At the ML-DFT-r2SCAN level, NbCu8Ni12W [R3m] shows a bulk modulus of 208 GPa.

According to ML-DFT-PBEsol, Zn4Pt7Y6 [Im-3m] has a bulk modulus of 119 GPa.

At the ML-DFT-r2SCAN level, Li2SrCu2Sb2 [R-3m] shows a bulk modulus of 48.9 GPa.

According to ML-DFT-r2SCAN, Pd4NiSi [P3m1] has a bulk modulus of 178 GPa.